ML estimates for possibly hypothetical materials

With ML-r2SCAN, we obtain for a neutral oxygen monovacancy in Ag₃NSeO₃ (space group R3c) (O-rich) a unrelaxed formation energy of 1.7 eV.

With ML-r2SCAN, we obtain for a neutral zirconium monovacancy in ZrCrSi₂ (space group Pbam) (Zr-rich) a unrelaxed formation energy of 4.1 eV.

With ML-r2SCAN+rVV10, we obtain for a neutral Zn vacancy in ZnFe4Te7 (space group P-3m1) (Zn-rich) a unrelaxed formation energy of 0.7 eV.

With ML-r2SCAN, we obtain for a neutral zinc monovacancy in BaSc₅Zn₄ (space group P4/mmm) (Zn-rich) a unrelaxed formation energy of 1.6 eV.

With ML-r2SCAN, we obtain for a neutral carbon monovacancy in SrCTeO₅ (space group Pbca) (C-rich) a unrelaxed formation energy of 11 eV.

Calculations on a neutral cesium monovacancy in Cs₄HfO₄ (space group P2₁) (Cs-rich) with ML-r2SCAN+rVV10 yield a unrelaxed formation energy of 3.5 eV.

Calculations on a neutral cobalt monovacancy in ordered CoGe₀.₅Sn₀.₅ (space group Fm3̄m) (Co-rich) with ML-r2SCAN yield a unrelaxed formation energy of 0.47 eV.

Calculations on a neutral antimony monovacancy in Be₂Cu₂Sb₅ (space group Pbam) (Sb-rich) with ML-r2SCAN yield a unrelaxed formation energy of 1.6 eV.